Estimates from a network trained on simulations (not simulated directly).

ML-r²SCAN with HSE06's shift run on a-Hf0.69La0.17Ti0.07Al0.07O1.88 (remark: a learned potential made the glass; this method failed a lab check) finished: estimated optical gap E_opt from Tauc extrapolation = 4.60 eV
ML-r²SCAN with HSE06's shift run on amorphous Mo60Bi40 oxide (remark: a learned potential made the glass; this method failed a lab check) finished: estimated optical gap E_opt from Tauc extrapolation = 3.76 eV
ML-r²SCAN with HSE06's shift run on amorphous titanium silicon boron oxynitride (Ti0.63Si0.3B0.07O1.605N0.24) (remark: a learned potential made the glass; this method failed a lab check) finished: estimated optical gap E_opt from Tauc extrapolation = 3.76 eV
ML-r²SCAN with HSE06's shift run on amorphous In15Ge5Te65Se15 (remark: a learned potential made the glass; this method failed a lab check) finished: estimated optical gap E_opt from Tauc extrapolation = 0.70 eV
ML-r²SCAN with HSE06's shift run on amorphous Si52B20La17Y11 oxide (remark: a learned potential made the glass; this method failed a lab check) finished: estimated optical gap E_opt from Tauc extrapolation = 6.56 eV
ML-r²SCAN with HSE06's shift run on a-Si0.43Mg0.33Sb0.24 (remark: a learned potential made the glass; this method failed a lab check) finished: estimated optical gap E_opt from Tauc extrapolation = 1.26 eV
ML-r²SCAN with HSE06's shift run on amorphous Al38La27Ti19Y16 oxide (remark: a learned potential made the glass; this method failed a lab check) finished: estimated optical gap E_opt from Tauc extrapolation = 4.68 eV
ML-r²SCAN with HSE06's shift run on a-Ta0.96Zn0.04O2.44 (remark: a learned potential made the glass; this method failed a lab check) finished: estimated optical gap E_opt from Tauc extrapolation = 4.66 eV
ML-r²SCAN with HSE06's shift run on amorphous silicon aluminum tellurium oxynitride (Si0.79Al0.15Te0.06O0.508N0.944) (remark: a learned potential made the glass; this method failed a lab check) finished: estimated optical gap E_opt from Tauc extrapolation = 4.43 eV
ML-r²SCAN with HSE06's shift run on amorphous Hf61Lu34Si5 oxide (remark: a learned potential made the glass; this method failed a lab check) finished: estimated optical gap E_opt from Tauc extrapolation = 5.54 eV
ML-r²SCAN with HSE06's shift run on a-Te0.47B0.32Se0.21 (remark: a learned potential made the glass; this method failed a lab check) finished: estimated optical gap E_opt from Tauc extrapolation = 1.21 eV
ML-r²SCAN with HSE06's shift run on a-Ta0.56Ba0.44O1.84 (remark: a learned potential made the glass; this method failed a lab check) finished: estimated optical gap E_opt from Tauc extrapolation = 5.23 eV
ML-r²SCAN with HSE06's shift run on amorphous aluminum silicon barium oxynitride (Al0.45Si0.44Ba0.11O1.405N0.174) (remark: a learned potential made the glass; this method failed a lab check) finished: estimated optical gap E_opt from Tauc extrapolation = 5.74 eV
ML-r²SCAN with HSE06's shift run on amorphous Si64Ca26Ta10 oxide (remark: a learned potential made the glass; this method failed a lab check) finished: estimated optical gap E_opt from Tauc extrapolation = 5.71 eV
ML-r²SCAN with HSE06's shift run on a-S0.58As0.16Sb0.14Ag0.12 (remark: a learned potential made the glass; this method failed a lab check) finished: estimated optical gap E_opt from Tauc extrapolation = 1.62 eV
ML-r²SCAN with HSE06's shift run on amorphous Nb80Ge20 oxide (remark: a learned potential made the glass; this method failed a lab check) finished: estimated optical gap E_opt from Tauc extrapolation = 4.27 eV